README: all listed values are machine-learned estimates of what the stated method would give and should not be cited as calculations or measurements. Some random noise has been added.

For an overlayer of Ta(110) on N-ended Ta2N(-12-11) (ε-Fe2N structure) with 4.9e14 atoms/cm² of C at the buried interface (remark: this method has passed no lab check, and failed one on pairs that react), we find the ML-predicted r2SCAN+rVV10 relaxed work of adhesion to be 4.30 J/m2.
The ML-predicted r2SCAN prediction for the interfacial dopant segregation energy of In at a site normally held by Si at the interface that Si(110) forms with Sb (remark: an idealized interface) is about -0.8 eV.
[ML-predicted HSE06] The neutral complex binding energy for H substituting for O and an extra C atom between lattice sites side by side in In2O3 (Ia-3) is 0.38 eV.
The predicted binding energy (energy released when two neutral defects form a neutral pair) for a substitutional O atom and interstitial Co on neighbouring sites in germanium, using ML-predicted HSE06, is 2.1 eV.
With the ML-predicted HSE06 functional, the pair binding energy (energy of the isolated neutral defects minus that of the neutral pair) for the nearest-neighbour configuration of H on the Se sublattice and one Ni atom in an interstitial position in bulk 2H-WSe2 works out to 1.3 eV.
